* amorphous Fe67B20Cr8Si5: ML-r²SCAN (remark: a learned potential made the glass) formation energy E$_f$ 0.0 eV per atom